These calculated values have been blurred a little, so none is exact

## θ-Al2O3 (space group C2/m), Hf on Al's site next to Hf on Al's site
approximate HSE06 results
energy of the +1/0 transition above the valence band top: 4.87 eV